Estimates for ideal, clean interfaces

| formula | theory | remark | interfacial work of separation [J/m²] |
|---|---|---|---|
| Ta₂Se₃ (10-1) on a Nb₄O₅ (100) substrate | surrogate r2SCAN+rVV10 | - | 1.6 |
| silver gallium sulfide (110) on a BaCu₄S₃ (010) substrate | surrogate r2SCAN+rVV10 | - | 0.5 |
| gold (111) on a Mo₃Te₄ (01-12) substrate | surrogate r2SCAN+rVV10 | - | 0.9 |
| Im-3m Mo(111) on R-3m Ti5Al2C3(0001) | surrogate r2SCAN+rVV10 | - | 4.1 |
| sodium (100) on a samarium oxysulfide (01-11) substrate | surrogate r2SCAN+rVV10 | this method failed a lab check: work of separation | 0.5 |
| HfRu (110) on a magnesium bromide (0001) substrate | surrogate r2SCAN+rVV10 | this method failed a lab check: work of separation | 0.3 |
| R-3 Mo3Te4(10-11) on Pm-3m SrMg(111) | surrogate r2SCAN+rVV10 | - | 1.7 |
| P63/mmc TaS2(0001) on I4/mmm Sr4P2O(101) | surrogate r2SCAN+rVV10 | this method failed a lab check: work of separation | 1.1 |
| Fm-3m PaN(111) on Pnma NiSi(111) | surrogate r2SCAN+rVV10 | - | 4.3 |
| AgMg (110)/molybdenum mononitride (0001) (δ-MoN type) stack | surrogate r2SCAN+rVV10 | this method has passed no lab check, and failed one on pairs that react | 2.6 |
| t-HfO₂ (100) on a magnesium tungstate (110) substrate | surrogate r2SCAN+rVV10 | - | 3 |
| Fm-3m Ca(111) on Cmcm Zr3AlN(021) | surrogate r2SCAN+rVV10 | - | 2 |